Compound	Space group	Functional	Photovoltaic efficiency limit of a 0.5 μm film from direct optical transitions [%]
orthorhombic Rb2HgF3Cl	Immm	ML-r²SCAN+rVV10 shifted to the HSE06 gap	0.0
trigonal cesium thallium cerium chloride CsTlCeCl6	P-31c	ML-r²SCAN+rVV10 shifted to the HSE06 gap	8.0
Na4Al2Sn2Te2Se7	P21/c	ML-r²SCAN+rVV10 shifted to the HSE06 gap	10.8
monoclinic tellurium disulfide	P21	ML-r²SCAN+rVV10 shifted to the HSE06 gap	15.0
orthorhombic Na4Zr2Si3O12	Pnnm	ML-r²SCAN shifted to the HSE06 gap	0.0
K3TlCr2O8	P-3m1	ML-r²SCAN shifted to the HSE06 gap	0.8
trigonal sodium terbium strontium chloride NaTbSrCl6	P-31c	ML-r²SCAN+rVV10 shifted to the HSE06 gap	0.0
orthorhombic Mg4Ag4Si2Te9	Pbam	ML-r²SCAN+rVV10 shifted to the HSE06 gap	23.1